Approximate values: calculated results with some random noise added.

The approximate HSE06 hybrid DFT data give the (-1/0) CTL below the CBM for a missing Ca atom adjacent to a H interstitial in calcium fluoride (Fm$\bar{3}$m) as 7.4 eV.
Note that the approximate HSE06 hybrid DFT (-1/+1) CTL below the CBM for a Sc-for-Ga substitution adjacent to a native Ga interstitial in wurtzite gallium nitride (remark: Sc_Ga–Ga_i(+1) has rearranged away from the named sites; the host may rearrange around Sc_Ga–Ga_i(-1)) is about 0.43 eV.
When a Sr-for-Hf substitution adjacent to a Zr-for-Hf substitution in ferroelectric orthorhombic hafnium oxide (remark: the host may rearrange around Sr_Hf–Zr_Hf(+1)) is treated with approximate HSE06 hybrid DFT, the (0/+1) CTL below the CBM is about 5.81 eV.
For the (0/+1) CTL below the CBM of Sn on C's site next to interstitial H in C (Fd-3m), approximate HSE06 hybrid DFT yields 2.1 eV.
The approximate HSE06 hybrid DFT functional places the (-1/+1) CTL below the CBM for antisite As on the Ga sublattice adjacent to a Si-for-Ga substitution in zinc blende gallium arsenide (F$\bar{4}$3m) (remark: the host may rearrange around As_Ga–Si_Ga(-1); at or just beyond a band edge in HSE06) at about -0.31 eV.
